* PbNpO2(TeO3)2 (C2/m): ML-r2SCAN+rVV10 shifted to the HSE06 gap predicted onset above band gap 0.685 eV
* HfZn2CO6 (P-421m): ML-r2SCAN+U shifted to the HSE06 gap predicted onset above band gap 0.554 eV